Estimates, from a fitted model

For each compound: ML-estimated highest phonon frequency [wavenumbers]; ML-estimated volume per atom [Å³]; ML-estimated formation enthalpy [eV/atom]; ML-estimated Hill shear modulus [GPa]; ML-estimated melting point T_m [K]
Zr15Cu3PS28, 407 20.5 -1.66 37.5 1643
PrOF, 439 15.18 -4.16 58 2347
Li3NiH5, 1605 8.01 -0.33 31.0 792
Al1.14Fe0.86O3, 769 9.70 -2.68 98 1861
Sr2Fe0.47Ni0.15Zn0.35Te0.94O6, 759 12.57 -2.31 56 1657
NdAl3(LaO3)4, 763 12.27 -3.73 89 2154
HfCdTe6Se2Cl7, 293 29.3 -0.82 11.2 724
Rb2PtI4, 182 44.7 -1.08 5.5 764
Tb3Mg3As5, 277 23.7 -1.20 40.5 1768
Ba0.69Ca0.31TiO3, 731 12.37 -3.45 80 1837
GdAlH6, 1684 9.13 -0.33 45.3 1017
ScS0.97Se0.03, 342 17.47 -2.15 59 2354
Na2V4O9 (P42/m), 896 11.90 -2.48 35.0 1358
Tb3W(BrO2)3, 784 16.23 -2.98 43.3 1665
cesium strontium iodide, 133 47.7 -1.92 6.2 899
P2Sn, 392 20.5 -0.13 34.2 930
Na2PtH2, 1466 14.38 -0.33 18.8 805
PF3, 908 17.53 -2.43 3.73 184
LiMn3, 355 13.56 -0.07 46.4 1228
Ni3ZnNb2O9, 806 10.61 -2.09 70 1822
KTlS2, 318 26.5 -0.77 13.6 911
DyAgO2, 596 16.45 -2.50 33.9 2053
chromium(III) arsenate, 944 11.32 -1.83 69 1600
Cs2Hf0.99Re0.01Cl6 (Fm-3m), 319 31.2 -2.31 6.7 1065